Within ML-HSE06, GeCr2O8 [C2/m] is found to have an optical dielectric constant of 4.04. Within ML-r2SCAN, RbLiP2O6 [Fdd2] is found to have an optical dielectric constant of 2.27.